crystal & symmetry & case & theory & remark & result \\
\hline
BaPd2S4 & P21/m & N_S & ML-r2SCAN with HSE06 band edges & further charges may be stable & transition level above valence band (0/-1) 1.7 eV \\
Sr3CrO5 & P4/ncc & at 300 K & ML-DFT-r2SCAN & - & isotopically pure lattice thermal conductivity 1.4 W/(m K) \\
InZr2RhIrCuAl2 & R3m & temperature: 300 & ML-r2SCAN+rVV10 & - & mean lattice thermal conductivity with one isotope of each element at 300 K by the Boltzmann equation in r2SCAN 1.4 W/(m K) \\
I4/mmm WSi2(001) on P4/nmm Bi2OS2(001) & - & - & ML-r2SCAN+rVV10 & this method failed a lab check & work of separation 1.3 J/m² \\
AgZn4Ga2 & P1 & - & ML-DFT-r2SCAN & - & bulk modulus 76 GPa \\
NaF(100) on a KAs(010) substrate & - & - & ML-r2SCAN+rVV10 with HSE06 band edges & - & valence offset (film less substrate) -6.1 eV \\
amorphous Ge21Te68Se11 (at.%) & - & - & ML-DFT-r2SCAN & a learned potential made the glass & static dielectric constant 25 \\
TaFeSn2 & I4mm & - & ML-DFT-r2SCAN & - & energy of formation 0.1 eV per atom \\